Machine-learning estimates, not calculations

surrogate HSE06 run on monoclinic HfO2 in P21/c, Ta at a site normally held by Hf next to substitutional Sc on the Hf site (remark: shallow levels aren't counted) finished: location of ε(+1/0) above the valence band edge = 0.34 eV
surrogate HSE06 run on 3C-SiC in F-43m, Cl_C substitution next to a S atom occupying a C site (remark: shallow levels aren't counted) finished: transition level above valence band (+4/+3) = 0.72 eV